CePdPb intermetallic in P6₃/mmc, #194 | ML-r²SCAN | bulk over shear modulus: 2.55